Estimates from a network trained on simulations for real and hypothetical materials (not first-principles results).

We ran ML-r²SCAN on TiReSi in P-62m, hexagonal and found that its rigidity modulus is 140 GPa.

When the (210) surface of PtSO3 in P41 is calculated with ML-r2SCAN+rVV10, the IP is 6.20 eV.

We ran ML-r²SCAN on the (11-2) surface of CeMnFeC6 in C2/m and found that its work function is 3.50 eV.

When Cs2TaCl6 in I4/mmm, tetragonal is calculated with ML-r2SCAN+rVV10, the valence-band hole effective mass is 8.8 m0.